# Neural-network predictions for possibly hypothetical materials (not simulated directly)

We ran ML-r2SCAN+rVV10 on Pd2Sn2SrTm (P-3m1) and found that its unscreened plasma energy of free electrons is 4.80 eV.
When NiCu4Zn3 (Immm) is calculated with ML-r2SCAN meta-GGA, the unscreened plasma energy of free electrons is 6.95 eV.
When Mn2RuAl3 (P4/mmm) is calculated with ML-r2SCAN meta-GGA, the unscreened plasma energy of free electrons is 3.87 eV.
When Ca3Cu2Ga5La3Mg3 (P-1) is calculated with ML-r2SCAN meta-GGA, the unscreened plasma energy of free electrons is 2.42 eV.
We ran ML-r2SCAN+rVV10 on Bi2InZr2 (P4/mbm) and found that its unscreened plasma energy of free electrons is 2.60 eV.
When Pb5Pt6Sn (Immm) is calculated with ML-r2SCAN meta-GGA, the unscreened plasma energy of free electrons is 5.11 eV.
We ran ML-r2SCAN meta-GGA on Ba2La3Ni2Au5 (C2/m) and found that its unscreened plasma energy of free electrons is 2.80 eV.
When Al4GeIn3Sr2 (P-4m2) is calculated with ML-r2SCAN meta-GGA, the unscreened plasma energy of free electrons is 4.78 eV.
When Co9MnNb2 (P4/mmm) is calculated with ML-r2SCAN meta-GGA, the unscreened plasma energy of free electrons is 3.38 eV.
When AgCuRh (P-6m2) is calculated with ML-r2SCAN meta-GGA, the unscreened plasma energy of free electrons is 5.56 eV.
We ran ML-r2SCAN meta-GGA on Ga4Pt7Zn (P4mm) and found that its unscreened plasma energy of free electrons is 5.57 eV.
When Fe2Ga3Rh3V4 (P31m) is calculated with ML-r2SCAN meta-GGA, the unscreened plasma energy of free electrons is 1.77 eV.
We ran ML-r2SCAN meta-GGA on Zr4Zn3Ir4Pd (P63/mmc) and found that its unscreened plasma energy of free electrons is 3.26 eV.
We ran ML-r2SCAN meta-GGA on Mn4Rh5Si (P4/mmm) and found that its unscreened plasma energy of free electrons is 3.96 eV.
When AlCo2 (P-3m1) is calculated with ML-r2SCAN meta-GGA, the unscreened plasma energy of free electrons is 6.24 eV.
When Zr6C2OMo3 (C2/m) is calculated with ML-r2SCAN meta-GGA, the unscreened plasma energy of free electrons is 3.10 eV.
We ran ML-r2SCAN meta-GGA on BrSr2CaCu (P4/mmm) and found that its unscreened plasma energy of free electrons is 2.60 eV.
We ran ML-r2SCAN meta-GGA on Cu2Sn3 (Cmmm) and found that its unscreened plasma energy of free electrons is 7.38 eV.
We ran ML-r2SCAN meta-GGA on IrPt2Si3Y3 (P-62m) and found that its unscreened plasma energy of free electrons is 3.77 eV.
We ran ML-r2SCAN meta-GGA on Ag3In2Zn2 (P-1) and found that its unscreened plasma energy of free electrons is 7.33 eV.
We ran ML-r2SCAN meta-GGA on Sc2Mn2Ir (Immm) and found that its unscreened plasma energy of free electrons is 2.81 eV.
When B4HfPd2Ta (P4mm) is calculated with ML-r2SCAN meta-GGA, the unscreened plasma energy of free electrons is 3.99 eV.
When Ag3Ga8Sr3 (Immm) is calculated with ML-r2SCAN meta-GGA, the unscreened plasma energy of free electrons is 3.89 eV.
We ran ML-r2SCAN meta-GGA on Mg6Pd2Y3Zn3 (Immm) and found that its unscreened plasma energy of free electrons is 3.75 eV.
When NiPt3 (Pm-3m) is calculated with ML-r2SCAN meta-GGA, the unscreened plasma energy of free electrons is 6.73 eV.
When MoO9Sr3Ti2 (P-3m1) is calculated with ML-r2SCAN meta-GGA, the unscreened plasma energy of free electrons is 1.55 eV.
We ran ML-r2SCAN meta-GGA on BiCa4P2Te9Ti8 (Cmmm) and found that its unscreened plasma energy of free electrons is 1.54 eV.
We ran ML-r2SCAN+rVV10 on Cu2Te3 (Immm) and found that its unscreened plasma energy of free electrons is 5.49 eV.
When B4Co8Ge4LuY3 (I4mm) is calculated with ML-r2SCAN meta-GGA, the unscreened plasma energy of free electrons is 3.01 eV.
When Fe2Ni9Zn (P4/mmm) is calculated with ML-r2SCAN meta-GGA, the unscreened plasma energy of free electrons is 5.65 eV.
We ran ML-r2SCAN meta-GGA on GaMgScZn (Pmmm) and found that its unscreened plasma energy of free electrons is 5.44 eV.
We ran ML-r2SCAN meta-GGA on Au4FHf (C2/m) and found that its unscreened plasma energy of free electrons is 4.52 eV.